A fitted model's guesses for materials that may not exist:

1. V2ZrO6 (I4/mmm, No. 139), (1 0 0)-oriented surface: ML-r2SCAN+U specific surface energy 0.7 J m⁻²
2. Bi(0001) on YF3(001): ML-r2SCAN+rVV10 (remark: this method failed a lab check) work of separation W_sep 0.3 J m⁻²